# Predictions of a model fitted to DFT

With ML-r²SCAN with HSE06's shift, we obtain for amorphous Ca68Ti32 oxynitride with 47% N (remark: a learned potential made the glass; this method failed a lab check) an estimated Eg (Tauc) of 3.29 eV.

Calculations on LaSnZrOx glass (La:Sn:Zr = 75:18:7) with ML-r²SCAN with HSE06's shift (remark: a learned potential made the glass; this method failed a lab check) yield an estimated Eg (Tauc) of 4.49 eV.

Calculations on Na–Sn–Se–S glass (29 at.% Na, 27 at.% Sn, 24 at.% Se and 20 at.% S) with ML-r²SCAN with HSE06's shift (remark: a learned potential made the glass; this method failed a lab check) yield an estimated Eg (Tauc) of 1.43 eV.

Calculations on amorphous Ge31Sb28Se41 with ML-r²SCAN with HSE06's shift (remark: a learned potential made the glass; this method failed a lab check) yield an estimated Eg (Tauc) of 0.59 eV.

With ML-r²SCAN with HSE06's shift, we obtain for HfAlNbYOx glass (Hf:Al:Nb:Y = 36:27:21:16) (remark: a learned potential made the glass; this method failed a lab check) an estimated Eg (Tauc) of 4.48 eV.

With ML-r²SCAN with HSE06's shift, we obtain for amorphous Sc43Au39Hf18 oxide (remark: a learned potential made the glass; this method failed a lab check) an estimated Eg (Tauc) of 3.71 eV.

Calculations on amorphous Al70Nb30 oxide with ML-r²SCAN with HSE06's shift (remark: a learned potential made the glass; this method failed a lab check) yield an estimated Eg (Tauc) of 4.41 eV.

With ML-r²SCAN with HSE06's shift, we obtain for HfAlSiOx glass (Hf:Al:Si = 64:25:11) (remark: a learned potential made the glass; this method failed a lab check) an estimated Eg (Tauc) of 5.70 eV.

Calculations on amorphous As4Te56Se40 with ML-r²SCAN with HSE06's shift (remark: a learned potential made the glass; this method failed a lab check) yield an estimated Eg (Tauc) of 0.67 eV.

With ML-r²SCAN with HSE06's shift, we obtain for amorphous As50Hf50 oxide (remark: a learned potential made the glass; this method failed a lab check) an estimated Eg (Tauc) of 5.07 eV.

Calculations on Sn–Si–Te glass (60 at.% Sn, 9 at.% Si and 31 at.% Te) with ML-r²SCAN with HSE06's shift (remark: a learned potential made the glass; this method failed a lab check) yield an estimated Eg (Tauc) of 0.27 eV.

Calculations on TaTiPbOx glass (Ta:Ti:Pb = 63:26:11) with ML-r²SCAN with HSE06's shift (remark: a learned potential made the glass; this method failed a lab check) yield an estimated Eg (Tauc) of 4.24 eV.

With ML-r²SCAN with HSE06's shift, we obtain for LaHfTiOx glass (La:Hf:Ti = 51:28:21) (remark: a learned potential made the glass; this method failed a lab check) an estimated Eg (Tauc) of 4.67 eV.

Calculations on PbBiOx glass (Pb:Bi = 54:46) with ML-r²SCAN with HSE06's shift (remark: a learned potential made the glass; this method failed a lab check) yield an estimated Eg (Tauc) of 2.77 eV.

Calculations on amorphous Ga38Te29Se33 with ML-r²SCAN with HSE06's shift (remark: a learned potential made the glass; this method failed a lab check) yield an estimated Eg (Tauc) of 1.24 eV.

With ML-r²SCAN with HSE06's shift, we obtain for AlBZrOx glass (Al:B:Zr = 44:31:25) (remark: a learned potential made the glass; this method failed a lab check) an estimated Eg (Tauc) of 5.55 eV.

With ML-r²SCAN with HSE06's shift, we obtain for In–Ge–As–S glass (5 at.% In, 9 at.% Ge, 14 at.% As and 72 at.% S) (remark: a learned potential made the glass; this method failed a lab check) an estimated Eg (Tauc) of 2.27 eV.

With ML-r²SCAN with HSE06's shift, we obtain for Ge–As–Se glass (25 at.% Ge, 6 at.% As and 69 at.% Se) (remark: a learned potential made the glass; this method failed a lab check) an estimated Eg (Tauc) of 1.71 eV.

With ML-r²SCAN with HSE06's shift, we obtain for silicon tantalum oxide glass (Ta/(Si+Ta) = 0.11) (remark: a learned potential made the glass; this method failed a lab check) an estimated Eg (Tauc) of 5.92 eV.

With ML-r²SCAN with HSE06's shift, we obtain for CaYLaOx glass (Ca:Y:La = 54:34:12) (remark: a learned potential made the glass; this method failed a lab check) an estimated Eg (Tauc) of 4.76 eV.

With ML-r²SCAN with HSE06's shift, we obtain for Ge–Si–Sb–Se glass (17 at.% Ge, 22 at.% Si, 10 at.% Sb and 51 at.% Se) (remark: a learned potential made the glass; this method failed a lab check) an estimated Eg (Tauc) of 1.29 eV.

With ML-r²SCAN with HSE06's shift, we obtain for Ga–Te–Se glass (23 at.% Ga, 20 at.% Te and 57 at.% Se) (remark: a learned potential made the glass; this method failed a lab check) an estimated Eg (Tauc) of 0.97 eV.

Calculations on Ti–S glass (39 at.% Ti and 61 at.% S) with ML-r²SCAN with HSE06's shift (remark: a learned potential made the glass; this method failed a lab check) yield an estimated Eg (Tauc) of 2.28 eV.

Calculations on AlBSiOx glass (Al:B:Si = 43:30:27) with ML-r²SCAN with HSE06's shift (remark: a learned potential made the glass; this method failed a lab check) yield an estimated Eg (Tauc) of 6.70 eV.

Calculations on Sn–Se–S glass (4 at.% Sn, 66 at.% Se and 30 at.% S) with ML-r²SCAN with HSE06's shift (remark: a learned potential made the glass; this method failed a lab check) yield an estimated Eg (Tauc) of 1.59 eV.

Calculations on amorphous Se75Si15Zr10 oxide with ML-r²SCAN with HSE06's shift (remark: a learned potential made the glass; this method failed a lab check) yield an estimated Eg (Tauc) of 4.53 eV.

With ML-r²SCAN with HSE06's shift, we obtain for La-B-O-N glass (cation ratio La:B = 85:15, N/(N+O) = 0.38) (remark: a learned potential made the glass; this method failed a lab check) an estimated Eg (Tauc) of 2.98 eV.

With ML-r²SCAN with HSE06's shift, we obtain for amorphous Co71B29 oxide (remark: a learned potential made the glass; this method failed a lab check) an estimated Eg (Tauc) of 3.86 eV.

Calculations on Si-Ge-O-N glass (cation ratio Si:Ge = 91:9, N/(N+O) = 0.22) with ML-r²SCAN with HSE06's shift (remark: a learned potential made the glass; this method failed a lab check) yield an estimated Eg (Tauc) of 5.10 eV.

With ML-r²SCAN with HSE06's shift, we obtain for Ge–As–Te–Se glass (25 at.% Ge, 25 at.% As, 31 at.% Te and 19 at.% Se) (remark: a learned potential made the glass; this method failed a lab check) an estimated Eg (Tauc) of 0.80 eV.

With ML-r²SCAN with HSE06's shift, we obtain for LaTaNbOx glass (La:Ta:Nb = 60:36:4) (remark: a learned potential made the glass; this method failed a lab check) an estimated Eg (Tauc) of 5.02 eV.

With ML-r²SCAN with HSE06's shift, we obtain for Si-B-O-N glass (cation ratio Si:B = 75:25, N/(N+O) = 0.48) (remark: a learned potential made the glass; this method failed a lab check) an estimated Eg (Tauc) of 5.09 eV.